Estimated by a model fitted to DFT

## 3C-carborundum, diffusion of the Cl_C-V_C complex, singly positive
surrogate r²SCAN results
migration barrier: 4.36 eV

## HfO2 (Pca21), Sr on Hf's site next to interstitial Be
surrogate HSE results
remark: shallow levels aren't counted
transition level above valence band (+2/0): 0.83 eV